Estimates from a network trained on simulations for materials that may not exist (not calculations):

Compound, Space group, Theory, Result
BeC2O6Sr, No. 148, ML-r2SCAN shifted to the HSE06 gap, index of refraction at 589 nm for light polarized perpendicular to the c-axis 1.7
AsNiTe, No. 14, ML-r2SCAN, unscreened intraband plasma energy 4.1 eV
MgZnCuTi3O9, P3, ML-r2SCAN+U and HSE06, maximum e_33 over all directions 0.4 C m⁻²
CaO3V, No. 15, ML-HSE06, estimated smallest direct gap 2.0 eV
Cu2Ge3Ni2, No. 12, ML-r2SCAN, reflectance (λ = 550 nm) 59 %
"Pnma Nb2C(100) on Pm-3m SrTiO3(100), fit 3", -, ML-r2SCAN+rVV10, shortest interatomic distance across the interface 2.0 Å
LaAgTeSe, I-4, ML-r2SCAN+rVV10, elastic stiffness constant C13 42 GPa
LaTaRh2Bi2, F-43m, ML-r2SCAN, estimated spin-orbit-corrected direct band-gap energy 0.9 eV
CsS4Sm, No. 125, ML-r2SCAN+rVV10, basal-plane hole effective mass 0.4 m0
Se2Te2V3, No. 12, ML-r2SCAN, cohesive energy with SOC 4.0 eV/atom
Sc2WP2, P42nm, ML-r2SCAN, E_coh 5.7 eV/atom
Al6Ni7Pd3Si, No. 107, ML-r2SCAN, Im ε_inter at ħω = 0.75 eV 36
HfRhZr, No. 123, ML-r2SCAN, elastic stiffness constant C66 62 GPa
Cl6Rb2ScTl, No. 225, ML-r2SCAN+rVV10 shifted to the HSE06 gap, threshold energy for direct absorption of 1 per micrometer 4.8 eV
AgAl5Se8, No. 111, ML-r2SCAN+rVV10, vibrational Helmholtz free energy at 600 K -147 meV per atom
GaMgNiTe3, No. 8, ML-r2SCAN, density 5.2 g/cm³